formula, symmetry, functional, incompressibility [GPa]
Cs4Rb2Ta3Se12, P-1, ML-r²SCAN+rVV10, 15
Sr2DyRuO6, P2_1/c, ML-r²SCAN+rVV10, 159
HfTi2C2As2, R-3m, ML-r²SCAN, 164
SmCoGe, Pnma, ML-r²SCAN, 84
Ba2YMn3O7, Pmmm, ML-r²SCAN+U, 126
CuZnSe2, R3m, ML-r²SCAN+rVV10, 72
YSc7Au14C, R3m, ML-r²SCAN, 121
Ta3Ir4In, C2/m, ML-LDA, 283